Estimates, from a fitted model

# ML-estimated lattice parameter [nm]; ML-estimated modulus of compression [GPa]; ML-estimated total thermal conductivity [W/(cm K)]; ML-estimated formation enthalpy [eV/atom]
Ce$_{0.67}$Hf$_{1.33}$Al$_2$O$_7$ (Fd$\bar{3}$m, no. 227), 0.884 191 0.038 -3.62
Mo$_5$GeB$_2$ (I4/mcm, no. 140), 0.6180 272 0.22 -0.36
Ir3PrP2 (P6/mmm), 0.5960 199 0.12 -0.89
Rb$_3$Tb$_2$I$_9$ (R$\bar{3}$c, no. 167), 1.024 12.2 0.0043 -1.67
Cs$_2$Ho$_{15}$O$_{19}$ (R$\bar{3}$c, no. 167), 0.773 122 0.09 -3.47
Ru2DyCd2 (I4/mmm), 0.4408 110 0.28 -0.16
SbAg (Pm$\bar{3}$m, no. 221), 0.3907 61 0.28 0.03
Ag2CdSnTe4 (I-42m), 0.640 39.4 0.010 -0.23
Ce$_3$AlCoS$_7$ (P6$_3$, no. 173), 1.024 64 0.013 -1.93
Na$_4$Li$_2$Co$_2$Te$_5$ (P4$_2$/mnm, no. 136), 0.741 23.3 0.010 -0.79
Ti$_2$AlC$_{0.65}$N$_{0.35}$ (P6$_3$/mmc, no. 194), 0.3102 151 0.30 -0.90
Cs0.95Eu0.05 (Im-3m), 0.767 2.26 0.12 -0.08
SrGaGeH (P3m1), 0.4232 49.9 0.042 -0.48
NaMnNbO$_4$ (P4$_3$22, no. 95), 0.678 113 0.021 -2.56
Rb2.5Tl2.5Te3 (I4/mcm), 1.038 16.5 0.0043 -0.71
Na$_2$Gd$_2$Hf$_3$O$_{10}$ (I4/mmm, no. 139), 0.5131 142 0.023 -3.48
Te$_4$CoBi$_2$ (I4/mcm, no. 140), 0.5678 31.1 0.011 -0.19
La2BRh6 (Fm-3m), 0.705 163 0.19 -0.68
SiSn$_6$Se$_8$ (P6$_3$mc, no. 186), 0.965 24.8 0.0058 -0.42
Ga4S4Ge (Pa-3), 0.788 45.7 0.025 -0.82
Sr$_2$Cr$_{1.46}$Re$_{0.54}$O$_6$ (Fm$\bar{3}$m, no. 225), 0.5791 159 0.034 -2.68
SeP3 (Im-3), 0.925 19.7 0.045 -0.10
KLiH6TeO6 (P31c), 0.728 25.3 0.010 -1.31
MnGeSbRh (F$\bar{4}$3m, no. 216), 0.6221 108 0.051 -0.36